compound; symmetry; method; remark; result
Tl₂Cu₄Ru₃C₃O₆; C2/m, #12; ML-r²SCAN; -; maximum magnetic moment on an individual atom 0.46 μ_B
K₂GeBS₄; Pmn2₁, #31; ML-r2SCAN+rVV10; -; max. phonon frequency 763 1/cm
BaPt(PO₄)₂; C2/c, #15; ML-r2SCAN shifted to the HSE06 gap; -; real part of the complex refractive index at 589 nm 1.89
Ta4NbW3; Pmmm; ML-r²SCAN; -; D(E_F) 0.94 per eV per atom
La₇Ni₃Ir₄W₂; R3̄m, #166; ML-r²SCAN; -; color coordinate L* 78.5
Ca(HSeO₃)₂; P1̄, #2; ML-r2SCAN and r2SCAN+rVV10; -; electronic polarizability 13.0 Å³ per formula unit
RhRu4Al5; P4/mmm; ML-r²SCAN; -; √⟨v_F²⟩ 5.55 ×10⁵ m/s
Ba₃Tl₄In₈; R3̄m, #166; ML-r²SCAN; -; vibrational free energy F_vib at T = 600 K -290 meV atom⁻¹
MgNF; P21; ML-r2SCAN and PBEsol+U; -; effective g_33 along the optimum direction 80 mV m/N
Hf4Sn2Ru3Rh12; C2/m; ML-r²SCAN; -; C_abs/V of a small sphere in water (400–700 nm) 11.0 μm²/μm³
C₁₇H₁₆N₂O₃; P1̄, #2; ML-r2SCAN+rVV10 shifted to the HSE06 gap; -; ideal solar cell efficiency η (thickness L = 0.5 μm, direct absorption) 1.1 %
La₄Sn₅Ge₂; P2/m, #10; ML-r²SCAN; -; width of the hyperbolic region 0.000 eV
Mg₁₂Co₂TcAg₁₅Ru₂; R3m, #160; ML-r²SCAN; -; atomic volume 16.8 Å³/atom
ScHf2Rh5; Pbam; ML-r²SCAN; -; ε_2^inter(1.25 eV) 31.8
MgV₂Sn₂Se₂O₁₃; P1̄, #2; ML-r2SCAN+U+rVV10; -; E(lowest non-FM order) − E(FM) -3 meV per magnetic atom
RbGe₃; I4̄m2, #119; ML-r²SCAN; -; vibrational free energy F_vib at T = 50 K 21.9 meV atom⁻¹
La₂Pt₄SnO₄S₅; P4̄m2, #115; ML-r²SCAN; -; tensile modulus 89 GPa
amorphous Si₁₉.₃Ge₁₁.₅Lu₃O₆₆.₂; -; ML-r2SCAN+rVV10; a learned potential made the glass; average cation coordination 4.18
Ba11La8Cu3Pd9O36; P31m; ML-r2SCAN+U; -; atomic volume 15.6 Å³/atom
Mg3Al2Cr12S24; I-4m2; ML-r²SCAN; -; hole effective mass m_h* in the (001) plane 6.4 mₑ
ScZrZn₂Ga₂; P3̄m1, #164; ML-r²SCAN; -; elastic stiffness constant C44 82.4 GPa
La5Pd2Sn; I4/mcm; ML-r²SCAN; -; ε_2^inter(1 eV) 40.5
Na₅LuHf₂OF₁₄; R3m, #160; ML-r2SCAN shifted to the HSE06 gap; -; refractive index along the c axis at 589 nm 1.49
Cs₂VClBr₅; I4mm, #107; ML-r2SCAN+U+rVV10 shifted to the HSE06 gap; -; refractive index along the c axis at 589 nm 2.30
Zr₂IrPd₅; P4/mmm, #123; ML-r²SCAN; -; resistivity–mean free path product along the worst axis 23.1 ×10⁻¹⁶ Ω m²
AuRh6Ge3Sb; P-6m2; ML-r²SCAN; -; width of the hyperbolic region 0.000 eV
Nb₂Re₂Mo₃W; P2₁/m, #11; ML-r²SCAN; -; largest sphere-integrated spin magnetic moment 0.48 μ_B
CaLa₅Fe₁₀Co₃Ni₂; Fmmm, #69; ML-r²SCAN; -; reflectivity for light of wavelength 550 nm 54.2 %
SnMoO4; P213; ML-r2SCAN+rVV10 shifted to the HSE06 gap; -; predicted absorption threshold measured from the band-gap energy 0.003 eV
NaCoF3; Pm-3m; ML-HSE06; -; electronic polarizability 4.31 Å³ per formula unit
SrS₂O₆F₂; P2₁/c, #14; ML-r2SCAN+rVV10; -; elastic stiffness constant C33 43 GPa
SrRh₂P₂; P4/nmm, #129; ML-r²SCAN; -; ρ 6.98 g cm⁻³